Machine-learning estimates, not calculations

With ML-r2SCAN+rVV10, we obtain for Ir(100) deposited on Ca3SnO(100) (remark: this method failed a lab check: work of separation) a work of separation of 1.73 J m-2.
With ML-r2SCAN+rVV10, we obtain for Os(0001) deposited on AlInP2(112) [zincblende (110)] (remark: this method failed a lab check: work of separation) a work of separation of 3.07 J m-2.
With ML-r2SCAN+rVV10, we obtain for fcc Co(111) deposited on RuTe2(100) (remark: this method failed a lab check: work of separation) a work of separation of 1.76 J m-2.
With ML-r2SCAN+rVV10, we obtain for Li2Te(110) deposited on AlAs(110) a work of separation of 0.38 J m-2.
With ML-r2SCAN+rVV10, we obtain for Li(110) on CaWO4(112) (remark: this method failed a lab check: a work of adhesion's change between two substrates) a work of separation of 1.14 J m-2.
Calculations on AlGa3N4(010) [wurtzite (11-20)] deposited on MgGeN2(010) with ML-r2SCAN+rVV10 yield a work of separation of 4.2 J m-2.
With ML-r2SCAN+rVV10, we obtain for Nb2Se(100) deposited on ZnV2O6(001) (remark: this method failed a lab check: work of separation) a work of separation of 1.55 J m-2.
With ML-r2SCAN+rVV10, we obtain for Ir3Ge7(110) deposited on TaGe2(10-10) a work of separation of 2.71 J m-2.